Surrogate-model predictions

tetragonal NiSi₃P₄ (102) covered by hexagonal Ru (0001)
functional: surrogate r2SCAN+rVV10
remark: this method failed a lab check: work of separation
separation work: 3.19 J m⁻²

Cu3Au-type HfIr₃ (111) covered by CaF2-type NiSi₂ (111)
functional: surrogate r2SCAN+rVV10
separation work: 4.16 J m⁻²

Pnma LaFeO3(100) on Pm-3m Na3OCl(110)
functional: surrogate r2SCAN+rVV10
separation work: 0.87 J m⁻²

Pmmn TaNi3(001) on Pm-3m Ca3BiN(110)
functional: surrogate r2SCAN+rVV10
remark: this method failed a lab check: work of separation
separation work: 1.49 J m⁻²

Pm-3m LuMg(111) on Fd-3m LiGa(111)
functional: surrogate r2SCAN+rVV10
separation work: 1.68 J m⁻²

D019 Ti₃Al (0001) covered by tetragonal MoO₂ (001)
functional: surrogate r2SCAN+rVV10
separation work: 3.94 J m⁻²

Zr (0001)/K-terminated KMgF₃ (001) stack
functional: surrogate r2SCAN+rVV10
remark: this method failed a lab check: a work of adhesion's change between two substrates
ideal work of separation (W_sep): 0.64 J m⁻²

orthorhombic BiNbO₄ (110) covered by cementite-type Cr₃C (010)
functional: surrogate r2SCAN+rVV10
remark: this method failed a lab check: work of separation
separation work: 3.71 J m⁻²

trigonal TiS₂ (0001) covered by hexagonal Pt₂Ge (101̄0)
functional: surrogate r2SCAN+rVV10
remark: this method failed a lab check: work of separation
separation work: 1.04 J m⁻²

hexagonal MgB₂ (0001) covered by hexagonal WC (101̄1)
functional: surrogate r2SCAN+rVV10
separation work: 5.23 J m⁻²

orthorhombic LaInO₃ (110) covered by orthorhombic CaAg (001)
functional: surrogate r2SCAN+rVV10
remark: this method failed a lab check: work of separation
separation work: 1.83 J m⁻²

orthorhombic Sr₂Ta₂O₇ (010) covered by tetragonal ZnF₂ (100)
functional: surrogate r2SCAN+rVV10
separation work: 0.64 J m⁻²

SiO₂ (100) (P4₁2₁2) covered by body-centered cubic Na (110)
functional: surrogate r2SCAN+rVV10
remark: this method failed a lab check: work of separation
separation work: 2.66 J m⁻²

tetragonal Fe₂B (211) covered by fcc Cu (111)
functional: surrogate r2SCAN+rVV10
separation work: 3.61 J m⁻²

tetragonal CdSnP₂ (110) covered by cubic RuAl (100)
functional: surrogate r2SCAN+rVV10
remark: this method failed a lab check: work of separation
separation work: 4.23 J m⁻²

orthorhombic AlO₂H (100) covered by tetragonal Mo₂N (001)
functional: surrogate r2SCAN+rVV10
remark: this method failed a lab check: work of separation
separation work: 1.04 J m⁻²

Tl(0001) on TiSi2(001) (C49 structure)
functional: surrogate r2SCAN+rVV10
remark: this method has passed no lab check, and failed one on pairs that react
ideal work of separation (W_sep): 1.16 J m⁻²

P63/mmc Tc(0001) on P6/mmm YSi2(11-20)
functional: surrogate r2SCAN+rVV10
separation work: 3.63 J m⁻²

cubic VFeSb (110) covered by rhombohedral MoB₂ (101̄4)
functional: surrogate r2SCAN+rVV10
remark: this method failed a lab check: work of separation
separation work: 3.66 J m⁻²

monoclinic MoO₂ (101̄) covered by B1 HoAs (100)
functional: surrogate r2SCAN+rVV10
separation work: 1.29 J m⁻²

Pm-3m Fe4N(100) on Cmce BaSiN2(010)
functional: surrogate r2SCAN+rVV10
remark: this method failed a lab check: work of separation
separation work: 0.54 J m⁻²

L12 PaIr₃ (111) covered by orthorhombic PtSi (011)
functional: surrogate r2SCAN+rVV10
separation work: 3.43 J m⁻²

F-43m LiZnN(110) on Aea2 Si2CN4(100)
functional: surrogate r2SCAN+rVV10
separation work: 1.79 J m⁻²

P43212 ZnP2(001) on I4/mmm CaO2(001)
functional: surrogate r2SCAN+rVV10
separation work: 0.56 J m⁻²

P63/mmc Ru(10-10) on R-3 CaPdF6(10-11)
functional: surrogate r2SCAN+rVV10
remark: this method failed a lab check: work of separation
separation work: 2.65 J m⁻²

Fm-3m Ni(100) on F-43m AlAs(110)
functional: surrogate r2SCAN+rVV10
remark: this method failed a lab check: work of separation
separation work: 2.71 J m⁻²

orthorhombic ScAlN₂ (010) [wurtzite (10-10)] covered by α-Tl (101̄1)
functional: surrogate r2SCAN+rVV10
remark: this method failed a lab check: work of separation
separation work: 1.11 J m⁻²

monoclinic ZrSe₃ (001) covered by cubic ZnTe (110)
functional: surrogate r2SCAN+rVV10
separation work: 0.2 J m⁻²

polar orthorhombic ZrO₂ (100) covered by hexagonal Nb₃Te₄ (101̄0)
functional: surrogate r2SCAN+rVV10
remark: this method failed a lab check: work of separation
separation work: 1.19 J m⁻²

tetragonal InGaSb₂ (100) [zincblende (110)] covered by hexagonal Tc (101̄0)
functional: surrogate r2SCAN+rVV10
remark: this method failed a lab check: work of separation
separation work: 2.35 J m⁻²

tetragonal Cu₂CdGeSe₄ (103) covered by hexagonal Mg (0001)
functional: surrogate r2SCAN+rVV10
remark: this method failed a lab check: work of separation
separation work: 0.98 J m⁻²

Nb (110)/CoO-terminated PtCoO₂ (011̄1) stack
functional: surrogate r2SCAN+rVV10
remark: this method has passed no lab check, and failed one on pairs that react
ideal work of separation (W_sep): 4.03 J m⁻²